Machine-learning estimates, not calculations

A Co–H defect pair (Co_i–H_i) in monoclinic HfO2 was studied in ML-DFT-HSE06, where its E_b (energy released on pairing) for neutral defects equals 2.18 eV.